Estimated by a model fitted to DFT

Q: What does ML-HSE06 give for a complex of the Cu interstitial and substitutional La on the B site at nearest-neighbour separation in h-BN?
A: The binding energy for La_B(0) + Cu_i(+1) → La_B–Cu_i(+1) is 1.15 eV.

Task: estimate the estimated HSE06 result for Al substituting for Si and an interstitial Be atom side by side in diamond cubic Si.
Answer: association energy for Al_Si(-1) + Be_i(+2) → Al_Si–Be_i(+1) 1.27 eV

Task: estimate the ML-predicted HSE06 result for the first-neighbour pair formed by a single Cl atom replacing O and a single Sn atom replacing Mg in rock-salt MgO.
Answer: binding energy (positive if they attract) (Cl_O(+1) + Sn_Mg(-1) → Cl_O–Sn_Mg(0)) 0.77 eV

Q: What does estimated HSE06 give for C on Hf's site next to Sr on Hf's site in Hf0.5Zr0.5O2 in hafnia's polar orthorhombic form, with Hf and Zr in alternate (001) planes?
A: The binding energy, neutral complex from neutral partners is 1.98 eV.

Task: estimate the ML-HSE06 result for scandium substituting for silicon beside germanium replacing a silicon atom in α-quartz SiO2 (P3221).
Answer: binding energy of the pair in charge state 0 0.11 eV

Task: estimate the surrogate r2SCAN result for the In_C-V_C pair in the -1 charge state in SiC (4H).
Answer: diffusion barrier 4.85 eV

Task: estimate the ML-estimated HSE06 result for a single Na interstitial and the O monovacancy on neighbouring sites in hexagonal GeO2 (remark: shallow levels aren't counted).
Answer: transition level below conduction band (+3/+1) 3.49 eV

Q: What does ML-predicted r2SCAN give for Ba_i^+2 in Si2N2O (orthorhombic)?
A: The migration barrier is 1.42 eV.

Q: What does surrogate HSE06 give for Al in place of one Si atom paired with Be in place of one Si atom in β-Si3N4 (P63/m)?
A: The defect-pair binding energy for Al_Si(0) + Be_Si(0) + h⁺ → Al_Si–Be_Si(+1) is 0.68 eV.

Q: What does surrogate HSE06 give for B on In's site next to interstitial F in bixbyite In2O3?
A: The binding energy, neutral complex from neutral partners is 0.83 eV.

Q: What does estimated HSE06 give for the C_O-F_O pair in alpha-SnO?
A: The fixed-charge binding energy for C_O(+4) + F_O(+1) → C_O–F_O(+5) is -0.44 eV.

Q: What does estimated HSE06 give for one Cd atom in place of a host La atom directly beside the K interstitial in hexagonal La2O3?
A: The binding energy, neutral complex from neutral partners is 5.08 eV.

Q: What does estimated HSE06 give for Br on the O sublattice paired with K at an interstitial site at nearest-neighbour distance in monoclinic HfO2 (remark: shallow levels aren't counted)?
A: The CBM-referenced depth of ε(+2/0) is 0.73 eV.

Task: estimate the ML-predicted HSE06 result for a rhenium atom occupying a zirconium site paired with a Be_i interstitial in monoclinic ZrO2 (remark: shallow levels aren't counted).
Answer: transition level above valence band (-2/-3) 5.14 eV

Q: What does estimated r2SCAN give for the -5 state of Cu_Al with a neighbouring V_Al in Al2O3 (θ-phase)?
A: The migration enthalpy is 2.15 eV.

Task: estimate the surrogate HSE06 result for Be on Si's site next to W on Zr's site in zircon-type ZrSiO4 (remark: shallow levels aren't counted).
Answer: 0/-1 charge-state transition energy above the VBM 3.87 eV

Task: estimate the ML-HSE06 result for the Sn_In-Mn_i complex in CuAu-I ordered InGaAs2 (P-4m2) (an ordered alloy).
Answer: binding energy of the pair in charge state +2 -0.22 eV

Q: What does ML-estimated r2SCAN give for Cr interstitial [+4] in rutile SnO2?
A: The migration barrier is 1.28 eV.

Task: estimate the ML-estimated r2SCAN result for interstitially diffusing He in TiN (Fm-3m) (rock-salt).
Answer: migration energy 0.82 eV

Task: estimate the surrogate HSE06 result for the C_Ce substitutional defect and the Cr_i defect on neighbouring sites in ceria (CeO2) (Fm-3m).
Answer: binding energy (positive if they attract) (C_Ce(0) + Cr_i(+1) → C_Ce–Cr_i(+1)) 2.06 eV

Task: estimate the ML-estimated HSE06 result for a single Li atom replacing La and Mg occupying one Al site on neighbouring sites in rhombohedral LaAlO3.
Answer: complex binding energy for total charge -1 0.68 eV

Task: estimate the ML-estimated HSE06 result for a complex of interstitial hydrogen and a nitrogen interstitial in wurtzite AlN (P63mc).
Answer: neutral-state association energy 3.86 eV

Q: What does estimated r2SCAN give for Sc on interstitial sites in the +3 charge state in ZnSe (zinc-blende)?
A: The long-range migration barrier is 1.34 eV.

Task: estimate the surrogate HSE06 result for F substituting for O next to a vacant Cu site in cuprite Cu2O (remark: shallow levels aren't counted).
Answer: 0/-1 level, VBM-referenced 1.67 eV

Q: What does ML-predicted r2SCAN give for the +1 state of vacancy-assisted H on Ge sites (with V_Ge) in Ge (diamond-cubic)?
A: The migration barrier is 1.17 eV.

Q: What does ML-estimated HSE06 give for Te substituting P and migrating via a P vacancy in charge state 0 in InP (zinc-blende)?
A: The activation energy for migration is 2.66 eV.

Q: What does estimated HSE06 give for the nearest-neighbour configuration of substitutional Cu on the Zn site and La substituting for Zn in wurtzite ZnO (P63mc) (remark: shallow levels aren't counted)?
A: The transition level above valence band (+1/0) is 2.23 eV.

Task: estimate the ML-estimated r2SCAN result for Ta_i in the +2 charge state in AlAs (F-43m) (zinc-blende).
Answer: migration barrier 1.8 eV

Task: estimate the estimated r2SCAN result for Hf_i(+2) in Sc2O3 (bixbyite).
Answer: long-range migration barrier 2.24 eV

Task: estimate the ML-predicted r2SCAN result for the +3 state of Ta interstitial in CaF2 (Fm-3m) (fluorite-type).
Answer: migration barrier 2.55 eV

Task: estimate the ML-estimated HSE06 result for the 1NN complex of Ge at a site normally held by Hf with substitutional In on the Si site in hafnon, HfSiO4 (remark: shallow levels aren't counted).
Answer: transition level above valence band (0/-1) 1 eV

Q: What does ML-HSE06 give for the Zr_Ga-N_i pair in beta-Ga2O3?
A: The binding energy for E_F pinned at the host's own trapped hole's level is -0.98 eV.